Estimates for ideal, clean interfaces

estimated r2SCAN+rVV10 predicts that the MgCl2(0001)/K2UO4(001) interface has a work of separation of 0.2 J/m2. estimated r2SCAN+rVV10 gives I4/mmm In(101) on I4/m Nb21S8(100) a work of separation of 2.2 J/m2. estimated r2SCAN+rVV10 predicts that Pnma Pt2Ge3(201) on P213 RhSi(100) has a work of separation of 2.3 J/m2. estimated r2SCAN+rVV10 gives MnP-structured NiGe(111) with a Hf(0001) overlayer (remark: this method has passed no lab check, and failed one on pairs that react) a work of separation of 3.8 J/m2.